Properties predicted by machine learning for possibly hypothetical materials.

Task: estimate the ML-r2SCAN+rVV10 with HSE06 band edges result for tetragonal CuGaS2(101) covered by orthorhombic Sb2Se3(100).
Answer: valence offset (film less substrate) -0.32 eV

Q: What does ML-r2SCAN+rVV10 with HSE06 band edges give for cubic PbS(100) covered by rock-salt KI(100)?
A: The valence offset (film less substrate) is -1.87 eV.

Task: estimate the ML-r2SCAN+rVV10 with HSE06 band edges result for P-43m Cu3TaTe4(100) on Fm-3m NaF(100).
Answer: valence offset (film less substrate) 4.27 eV

Task: estimate the ML-r2SCAN+rVV10 with HSE06 band edges result for Fm-3m CeO2(110) on Pmc21 ScAlN2(100) [wurtzite (11-20)].
Answer: valence offset (film less substrate) -1.81 eV

Task: estimate the ML-r2SCAN+rVV10 with HSE06 band edges result for P4/nmm CaHI(001) on P21/c HfO2(10-1).
Answer: valence offset (film less substrate) 0.48 eV

Task: estimate the ML-r2SCAN+rVV10 with HSE06 band edges result for monoclinic LaVO4(001) covered by grossite CaAl4O7(110).
Answer: valence offset (film less substrate) 0.74 eV

Task: estimate the ML-r2SCAN+rVV10 with HSE06 band edges result for hexagonal BN(0001) covered by cubic AgCl(111).
Answer: valence offset (film less substrate) 0.52 eV

Task: estimate the ML-r2SCAN+rVV10 with HSE06 band edges result for rhombohedral GaBO3(10-11) covered by orthorhombic Gd3NbO7(100) (remark: 4f levels left out).
Answer: valence offset (film less substrate) 1.09 eV

Q: What does ML-r2SCAN+rVV10 with HSE06 band edges give for anti-PbCl2-type Cs2S(100) covered by cubic BaO(100)?
A: The valence offset (film less substrate) is -0.26 eV.

Task: estimate the ML-r2SCAN+rVV10 with HSE06 band edges result for P21/m HfSe3(001) on R-3m Sb2Te3(0001).
Answer: valence offset (film less substrate) -0.74 eV

Q: What does ML-r2SCAN+rVV10 with HSE06 band edges give for Fd-3m Mg2GeO4(110) on P21/c La2Si2O7(011)?
A: The valence offset (film less substrate) is -0.86 eV.

Task: estimate the ML-r2SCAN+rVV10 with HSE06 band edges result for cubic GaAs(111)B covered by rhombohedral CuAlO2(01-12).
Answer: valence offset (film less substrate) -1.55 eV